Estimates, from a fitted model

# ML-estimated lattice constant c [Å]; ML-estimated Debye temperature [K]; ML-estimated melting point T_m [K]
lithium calcium cobalt oxide (LiCa0.01Co0.99O2) (R-3m): 15.16 657 1809
Rb2Zn3GeP4 (I4/mmm): 13.32 294 1313
SrSmPO (P4/nmm): 17.83 328 2142
hafnium indium arsenide (HfInAs) (P6_3/mmc): 10.39 240 1571
hafnium lithium germanide (HfLi4Ge2) (R-3m): 18.29 318 1190
indium iodide (In0.8I0.2) (I4/mmm): 10.73 120 486
HoAl2B2C (I4/mmm): 10.59 576 2062
Ag3F0.5Bi0.5S4 (I-42m): 10.63 172 855